However they are worded, all statements below give machine-learned estimates of the named method's results, not calculations or measurements. Some random noise has been added.

System: an extra titanium atom between lattice sites located at the Ge(001)/Y5Si3 boundary (remark: an idealized interface); functional: ML-r2SCAN; segregation energy (energy change on moving the dopant from inside the semiconductor to its most stable interface site): about -2.8 eV.
The stepwise interstitial binding energy that ML-HSE06 assigns to a vacant site bordered by four As in substitutional positions in diamond-cubic Ge (Fd-3m) after capturing an extra manganese atom between lattice sites (remark: all defects neutral) is about 2.7 eV.
The predicted work of separation (relaxed separated slabs minus the joined interface, per unit area, with the impurity on its preferred side) for the Cu(001)/V-terminated V2AlC(0001) (211 MAX structure) junction incorporating an amount of fluorine equivalent to 0.88 ML (remark: this method has passed no lab check, and failed one on pairs that react), using ML-r2SCAN+rVV10, is 0.35 J m⁻².
The ML-HSE06 result for the E<sub>b</sub> for neutral pair from neutral constituents (positive if bound) of As<sub>O</sub>-La<sub>Ti</sub> in rutile titania (P4<sub>2</sub>/mnm, no. 136) is about 1.5 eV.
What does ML-HSE06 give for the Eb (neutral defects, isolated defects minus complex) of P at the N position neighboring Br at the N position in wurtzite gallium(III) nitride? 0.9 eV.
The value we adopt for the ML-HSE06 pairing energy for neutral pair from neutral constituents (isolated defects minus complex) of the Zr-Re pair (Zr_Si–Re_Ge) in zinc-blende Si0.5Ge0.5 (alloy with ordered site occupancy) is 1.63 eV.
System: Ir(111) deposited over aluminum at a dose of 3.3e14 cm^-2 on VN(001) (rock salt structure) (remark: not checked against measurements); functional: ML-r2SCAN; film-substrate work of separation (including relaxation, with the impurity remaining on the surface where it is more stable): about 1.4 J m⁻².
For the vacancy-dopant cluster InS2V in diamond-cubic Ge (Fd-3m), the cluster binding energy (isolated neutral vacancy and dopants minus the neutral cluster) expected from ML-HSE06 is 5.34 eV.
Modelling an interstitial palladium atom bound to a vacant site bordered by one P in substitutional positions in Si (remark: all defects neutral) with ML-HSE06, one finds that the incremental interstitial binding energy is 4.2 eV.
Estimated relaxed work of separation (impurity left on the energetically preferred surface) for a film of Ni(001) on MgO(001) (rock salt structure) with 11.4 atoms of chromium per square nanometre at the interface (remark: this method failed a lab check: a work of adhesion's change between two substrates) (ML-r2SCAN+rVV10): 1.48 J m⁻².
Going by ML-HSE06, the binding energy (positive if they attract) (between neutral defects) for Mn_Ga–Zr_Ga in CuAu-type InGaAs₂ (chemically ordered alloy) should be about 0.1 eV.
The value we adopt for the ML-r2SCAN relaxed work of separation of Ir(001) deposited over 9.5 carbon atoms per square nanometre on TiO2-terminated BaTiO3(001) (cubic perovskite structure) (remark: not checked against measurements) is about 1.2 J m⁻².
